Estimated by a model fitted to DFT

1. bct In(110)/orthorhombic GeS(100) interface: ML-estimated r²SCAN+rVV10 (remark: this method failed a lab check: work of separation) work of interfacial separation 0.46 J/m^2
2. cubic LaRu₂(100)/trigonal ZrSe₂(0001) interface: ML-estimated r²SCAN+rVV10 (remark: this method failed a lab check: work of separation) work of interfacial separation 1.56 J/m^2
3. CsCl-type PrMg(100)/orthorhombic Fe₃C(110) interface: ML-estimated r²SCAN+rVV10 work of interfacial separation 2.82 J/m^2
4. hexagonal Sm(0001)/tetragonal Ta₅Si₃(110) interface: ML-estimated r²SCAN+rVV10 work of interfacial separation 3.3 J/m^2
5. rhombohedral Bi(011̄5)/hexagonal MgTe(101̄0) interface: ML-estimated r²SCAN+rVV10 (remark: this method failed a lab check: work of separation) work of interfacial separation 0.43 J/m^2
6. I-42d ZnSnAs2(110) on R-3m NaLuS2(10-14): ML-estimated r²SCAN+rVV10 work of interfacial separation 0.51 J/m^2
7. cubic FeSi(100)/orthorhombic Sr₃As₄(010) interface: ML-estimated r²SCAN+rVV10 work of interfacial separation 1.52 J/m^2
8. Cmce Ga(100) on Pnma SnS(100): ML-estimated r²SCAN+rVV10 (remark: this method failed a lab check: work of separation) work of interfacial separation 0.56 J/m^2
9. Rh(001) coating on Si-terminated Mo₃Si(110): ML-estimated r²SCAN+rVV10 (remark: this method has passed no lab check, and failed one on pairs that react) work of separation (WoS) 4.98 J/m^2
10. cubic GaN(110)/tetragonal FeGa₃(101) interface: ML-estimated r²SCAN+rVV10 work of interfacial separation 2.33 J/m^2
11. orthorhombic Cu₂SnTe₃(101)/orthorhombic K₂Se₃(110) interface: ML-estimated r²SCAN+rVV10 (remark: this method failed a lab check: work of separation) work of interfacial separation 0.45 J/m^2
12. inverse perovskite Ti₃InN(111)/hexagonal NiSb(101̄1) interface: ML-estimated r²SCAN+rVV10 work of interfacial separation 3.08 J/m^2